Surrogate-model predictions

ML-estimated HSE gives migration of the nitrogen interstitial in bixbyite In₂O₃ (Ia3̄, no. 206) (+1 charge state) a migration barrier of 1.8 eV. ML-HSE predicts that the Nᵢ-Ba_Hf complex in monoclinic HfO₂ (remark: shallow levels aren't counted) has a charge-state transition level (3−/5−) referenced to the VBM of 4.17 eV. surrogate HSE predicts that B on Al's site next to interstitial Be in wurtzite AlN (P63mc) has a pairing energy (neutral defects, positive means attraction) of 1.2 eV. ML-r²SCAN predicts that vacancy-assisted diffusion of substitutional tantalum on titanium sites in anatase TiO₂ (I4₁/amd, no. 141) (-3 charge state) has a migration barrier of 2.81 eV. estimated HSE predicts that the Y_Ga-Cd_Ga complex in α-GaN (remark: shallow levels aren't counted) has a charge-state transition level (+/0) referenced to the VBM of 0.01 eV. ML-predicted r²SCAN gives migration of the vanadium interstitial in β-Si₃N₄ (P6₃/m, no. 176) (+1 charge state) a migration barrier of 0.65 eV. ML-estimated r²SCAN gives migration of the chromium interstitial in diamond-cubic Si (Fd3̄m, no. 227) (neutral) a migration barrier of 0.95 eV. ML-estimated HSE predicts that Ca on In's site next to Si on In's site in CuAu-I ordered InGaAs2 (P-4m2) (an ordered alloy) has a pairing energy (EF = Ev + Eg/2, positive means attraction) of 0.36 eV. ML-HSE predicts that migration of the tungsten interstitial in orthorhombic Si₂N₂O (Cmc2₁, no. 36) (+1 charge state) has a migration barrier of 0.82 eV. ML-HSE gives the Na_Al-Mg_Al complex in sapphire (Al₂O₃) (remark: shallow levels aren't counted) a charge-state transition level (2+/+) referenced to the VBM of 0.24 eV. ML-HSE predicts that the Liᵢ-Li_Si complex in alpha-quartz SiO₂ has a pairing energy (n-type limit, EF = Ec, positive means attraction) of 1.61 eV. ML-HSE gives Sr on Ge's site next to interstitial F in rutile GeO2 (P42/mnm) (remark: shallow levels aren't counted) a charge-state transition level (2+/+) referenced to the VBM of 0.02 eV. ML-predicted HSE predicts that Mg on In's site next to Zr on In's site in InGaZnO4 (P2/m) (an ordered alloy) has a pairing energy (Mg_In⁻ + Zr_In⁺ → (Mg_In-Zr_In)⁰, positive means attraction) of 0.44 eV. ML-predicted HSE predicts that the Feᵢ-P_O complex in monoclinic ZrO₂ (P2₁/c, no. 14) has a pairing energy (P_O⁵⁺ + Feᵢ²⁺ → (P_O-Feᵢ)⁷⁺, positive means attraction) of -0.75 eV. ML-predicted r²SCAN predicts that migration of the phosphorus interstitial in zinc-blende CdTe (F4̄3m, no. 216) (+5 charge state) has a migration barrier of 1.72 eV. surrogate HSE gives the Nᵢ-Crᵢ complex in Ge-I a pairing energy (Crᵢ⁺ + Nᵢ⁻ → (Crᵢ-Nᵢ)⁰, positive means attraction) of 1.55 eV. ML-HSE gives Cl on S's site next to interstitial Li in 2H-MoS2 (P63/mmc) a pairing energy (p-type limit, EF = Ev, positive means attraction) of -0.4 eV. estimated HSE gives the Niᵢ-Sr_Ga complex in monoclinic Ga₂O₃ (remark: shallow levels aren't counted) a charge-state transition level (2+/+) referenced to the VBM of 0.27 eV. ML-estimated HSE predicts that the Feᵢ-Ag_Si complex in 3C-SiC has a pairing energy (p-type limit, EF = Ev, positive means attraction) of 1.67 eV. estimated HSE gives the Ge_B-Ga_B complex in hexagonal BN a pairing energy (p-type limit, EF = Ev, positive means attraction) of 0.03 eV. surrogate HSE gives the In_C-In_C complex in cubic diamond (C) a pairing energy (neutral defects, positive means attraction) of 3.48 eV. ML-predicted r²SCAN predicts that migration of the gallium interstitial in wurtzite ZnO (P6₃mc, no. 186) (+1 charge state) has a migration barrier of 0.85 eV. ML-predicted r²SCAN predicts that migration of the iron interstitial in rhombohedral YOF (R3̄m, no. 166) (+2 charge state) has a migration barrier of 2.21 eV. ML-estimated HSE predicts that the Clᵢ-Na_Ga complex in cubic GaP (remark: shallow levels aren't counted) has a charge-state transition level (2−/3−) referenced to the VBM of 1.89 eV.